Compound; Symmetry; System; Method; Ionization potential (IP) [eV]
Tl4SiO4 (110) surface; P-42_1c; -; ML-DFT (r2SCAN); 4.87
NaBaAs; P4/nmm; (001) surface; ML-DFT (r2SCAN); 2.30
LiBiZn2O4 (001) surface; P4/nmm; -; ML-DFT (r2SCAN); 4.30
OI3Cl; Pmn21; (010) surface; ML-r²SCAN+rVV10; 6.45
CuZn2GaTe4; I-42m; (001) surface; ML-DFT (r2SCAN); 4.93
AsGeP (110) surface; Pca2_1; -; ML-DFT (r2SCAN); 5.35
LiY(SeO4)2 (101) surface; I-4; -; ML-DFT (r2SCAN); 7.49
Ba6Li2Bi2O13 (10-14) surface; R3m; -; ML-DFT (r2SCAN); 3.75
CrI2F; C2/m; (001) surface; ML-r²SCAN+rVV10; 5.88
CaMgBe2S4; Pc; (010) surface; ML-r²SCAN+rVV10; 5.99
La2Se2O (211) surface; Pbcn; -; ML-r²SCAN+rVV10; 5.10
GaTaO3 (312) surface; C2/m; -; ML-DFT (r2SCAN); 5.62
CaP7 (001) surface; P2_1/c; -; ML-r²SCAN+rVV10; 4.46
Ba6Al2TeO12 (011) surface; Fmmm; -; ML-r²SCAN+rVV10; 3.86
Ag4Si5S8 (110) surface; I-4; -; ML-DFT (r2SCAN); 5.70
Al3Ga6Sn4O8 (101) surface; P2_1; -; ML-DFT (r2SCAN); 4.75